Fe3Nb on amorphous HfO2 by ML-DFT (r2SCAN) (remark: a learned potential made the glass; this method failed a lab check) => effective metal work function 3.94 eV
a-Hf34.7Ga3.4O36.5N25.4 by ML-r²SCAN with HSE06's shift (remark: a learned potential made the glass; this method failed a lab check) => predicted E_g (Tauc) 3.40 eV